Estimated by a model fitted to DFT

## hexagonal titanium(10-10) on a cubic gallium antimonide (100) substrate
ML-r²SCAN+rVV10 results
remark: this method failed a lab check: work of separation
ideal work of separation: 2.88 J/m2

## Im-3m Ta(110) on Pm-3m NbRh3(111)
ML-r²SCAN+rVV10 results
ideal work of separation: 5.35 J/m2

## hexagonal Hf₅Al₃N(10-11) on a hexagonal Hf₅Ge₃(10-11) substrate
ML-r²SCAN+rVV10 results
ideal work of separation: 3.77 J/m2

## tantalum(110)/N-terminated molybdenum mononitride (11−20) (δ-MoN type) stack
ML-r²SCAN+rVV10 results
remark: this method has passed no lab check, and failed one on pairs that react
ideal work of separation: 4.31 J/m2

## cubic HoTl(100) on a cubic ZrMo₂(110) substrate
ML-r²SCAN+rVV10 results
ideal work of separation: 3.53 J/m2

## fcc gold(111) on an AuCu3-type TmIn₃(110) substrate
ML-r²SCAN+rVV10 results
ideal work of separation: 2.32 J/m2

## orthorhombic red lead (100) on an orthorhombic disilicon dinitride oxide (110) substrate
ML-r²SCAN+rVV10 results
ideal work of separation: 1.65 J/m2

## hexagonal dysprosium(0001) on a half-Heusler ThNiSn(110) substrate
ML-r²SCAN+rVV10 results
remark: this method failed a lab check: work of separation
ideal work of separation: 2.46 J/m2

## rhombohedral KDyS₂(0001) on a rhombohedral RbLaSe₂(0001) substrate
ML-r²SCAN+rVV10 results
ideal work of separation: 0.83 J/m2

## R-3c LaCuO3(01-12) on Pm-3m CsPbBr3(100)
ML-r²SCAN+rVV10 results
remark: this method failed a lab check: work of separation
ideal work of separation: 0.81 J/m2

## C49 zirconium disilicide (010) on a cubic Cu₃Au(100) substrate
ML-r²SCAN+rVV10 results
ideal work of separation: 4.27 J/m2

## cubic MgPd(111) on a C40 niobium digermanide (0001) substrate
ML-r²SCAN+rVV10 results
ideal work of separation: 2.93 J/m2

## hexagonal Pt₂B(0001) on an orthorhombic germanium difluoride (101) substrate
ML-r²SCAN+rVV10 results
remark: this method failed a lab check: work of separation
ideal work of separation: 1.22 J/m2

## zinc-blende aluminum antimonide (110) on a cubic carbon(111) substrate
ML-r²SCAN+rVV10 results
ideal work of separation: 3.28 J/m2

## orthorhombic strontium stannate (001) on a hexagonal molybdenum diselenide (0001) substrate
ML-r²SCAN+rVV10 results
ideal work of separation: 0.42 J/m2

## cubic cadmium telluride (110) on a tetragonal silver indium selenide (101) substrate
ML-r²SCAN+rVV10 results
ideal work of separation: 0.53 J/m2